CuC2N3H2 (P-1) was studied in ML-r2SCAN, where its clamped-ion permittivity ε$_∞$ computed with the r2SCAN functional equals 3.6.
Within ML-HSE06, Sr11Ta3N13 (P63/mmc) is found to have a high-frequency dielectric constant of 4.7.
ZnMnSe$_2$ (R3m) was studied in ML-r2SCAN, where its high-frequency dielectric constant equals 6.2.
C$_{13}$H$_9$NO$_5$ (P-1) was studied in ML-r2SCAN+U and HSE06, where its high-frequency dielectric constant equals 3.1.
Within ML-r2SCAN, CaMgGaPN$_4$ (Pc) is found to have a clamped-ion permittivity ε$_∞$ computed with the r2SCAN functional of 4.5.
Ca$_2$Ge$_2$As$_3$P (C2) was studied in ML-r2SCANh, where its high-frequency dielectric constant equals 9.
LaInOSe2 (Aem2) was studied in ML-r2SCAN and r2SCAN+rVV10, where its high-frequency dielectric constant equals 7.2.
CsInTe$_2$ (I-42d) was studied in ML-r2SCAN, where its clamped-ion permittivity ε$_∞$ computed with the r2SCAN functional equals 5.7.
Within ML-r2SCAN, Th$_2$P$_3$Br$_3$O$_5$F$_{16}$ (I4cm) is found to have a clamped-ion permittivity ε$_∞$ computed with the r2SCAN functional of 2.4.
Within ML-r2SCAN, BeZn2GeSb4P2 (P-1) is found to have a clamped-ion permittivity ε$_∞$ computed with the r2SCAN functional of 15.
Al$_2$Cr$_4$Se$_9$ (P-3c1) was studied in ML-r2SCAN and HSE06, where its high-frequency dielectric constant equals 11.
Sn3S2Cl2 (C2/m) was studied in ML-HSE06, where its high-frequency dielectric constant equals 7.3.
YN (Fm-3m) was studied in ML-HSE06, where its high-frequency dielectric constant equals 8.
Within ML-r2SCANh, BaCa$_4$S$_5$ (I4/mmm) is found to have a high-frequency dielectric constant of 4.4.
BiAsO$_3$ (Pnma) was studied in ML-PBE0, where its high-frequency dielectric constant equals 5.1.
Within ML-r2SCAN, K4Ni3Si12P8 (Pm-3n) is found to have a clamped-ion permittivity ε$_∞$ computed with the r2SCAN functional of 18.